Surrogate-model predictions

Au, Ge_Au bound to a nearest-neighbour Au vacancy, fcc / ML-estimated r2SCAN / energy barrier for diffusion (excluding formation) 0.29 eV